Q: What does ML-PBEsol give for Rh7Zn (Fm-3m, #225)?
A: The ρ(300 K) is 7.8 μΩ·cm.

Q: What does ML-r²SCAN+U give for Mn2FeSc3S8 (R-3m, #166)?
A: The modulus of elasticity in shear is 28.5 GPa.